Please note that all values here are machine-learned estimates of the indicated method's results, not actual calculations or measurements. Some random noise has been added.

For the relaxed interfacial work of separation for the Au(001)/rutile-type OsO2(110) interface after the addition of B at 0.56 monolayer coverage (remark: not checked against measurements), the ML-r2SCAN value is about 1.6 J/m2.
Turning to Fe(110) on monoclinic tungsten trioxide-type WO3(001) with F at 0.33 monolayer coverage between them (remark: not checked against measurements), the ML-r2SCAN impurity-modified work of separation amounts to 0.74 J/m2.
Within the ML-HSE06 approximation, the association energy (energy released on pairing, with all species neutral) for a single Hf interstitial paired with an extra Mn atom between lattice sites at nearest-neighbour distance in SiGe (F-43m) takes the value about 1.38 eV.
Estimated best-site segregation energy for a single Nb interstitial at the interface that Si(001) forms with Zr3In (remark: an idealized interface) (ML-r2SCAN): about -2.0 eV.
We report the ML-HSE06 defect-defect binding energy for a complex of Ti at an interstitial site and a single Bi atom replacing Se at nearest-neighbour separation in bulk 2H-WSe2 (remark: all defects neutral) as about 1.3 eV.
For the Cl_i defect at the interface of SiGe(110) with an overlayer of Gd (remark: an idealized interface), the interface segregation energy (lowest-energy interface site minus semiconductor bulk site) expected from ML-r2SCAN is -8.2 eV.
In the case of the Ru-on-Si substitution adjacent to the Cr_Ge substitutional defect in SiGe, ordered as zinc blende (the real alloy is random), the binding energy (neutral pair relative to its separate neutral parts, positive if bound) from ML-HSE06 is about 1.6 eV.
Checked the ML-r2SCAN interface segregation energy (lowest-energy interface site minus semiconductor bulk site) for substitutional P at the junction of RuO2 (rutile type) and Si(110) (remark: an idealized interface) and got -0.5 eV.
At the ML-HSE06 level, the defect-pair binding energy (all species neutral, positive for attraction) for a single C atom replacing Hf paired with substitutional In on the Hf site at nearest-neighbour distance in polar orthorhombic HfO2 is 1.0 eV.
Question: For a pair of adjacent defects in Al2O3 (R-3c) comprising As on the O sublattice and a single Mn interstitial, what is the neutral-state binding energy in ML-HSE06? Answer: 4.8 eV.
Our ML-HSE06 estimate of the neutral-state binding energy for the Al_i defect as a nearest neighbour of F on the Sb sublattice in zinc-blende GaSb is 3.30 eV.
Note that the ML-HSE06 neutral-state binding energy for one O atom in an interstitial position paired with an extra Sc atom between lattice sites at nearest-neighbour distance in silicon is 0.9 eV.
Using ML-r2SCAN, we find that the interfacial work of separation (both surfaces relaxed, impurity retained by the one that binds it more strongly) for a layer of Cr(110) on a substrate of rock salt-type NbN(001) with 5.2 atoms of S per square nanometre sandwiched between them (remark: not checked against measurements) is 0.66 J/m².
For interstitial Cl bound to a vacancy whose nearest neighbours include two As in silicon, the interstitial trapping energy (energy before capture minus energy after, neutral charge states throughout) at the ML-HSE06 level of theory is about 3.75 eV.
If ML-HSE06 is used for a single BeSn3V defect in germanium, the resulting total complex binding energy (summed formation energies of the neutral constituents minus that of the neutral cluster) is about 2.5 eV.
Using ML-r2SCAN+rVV10, we find that the relaxed film-substrate work of separation for the Cu(001)-on-B-ended aluminium diboride-type TaB2(0001) interface carrying a sheet density of 8.3e14 C atoms per cm² (remark: this method has passed no lab check, and failed one on pairs that react) is 1.94 J/m².
In this work, the work of separation after relaxation for the NiAl(110)/rock salt-type TiC(110) junction incorporating 8.8e14 atoms/cm² of P (remark: not checked against measurements) at the ML-r2SCAN level is 1.2 J/m2.
Note that the ML-r2SCAN interfacial dopant segregation energy for interstitial Mn at the interface of Be (hcp) on SiGe(001) (remark: an idealized interface) is about -2.7 eV.
